NaAlGe2O6 in C2/c by ML-r2SCAN meta-GGA -> ε_elec from r2SCAN 3.1
C2ZnP2S6 in C2/c by ML-r2SCAN and r2SCAN+rVV10 -> ε_∞ 5.2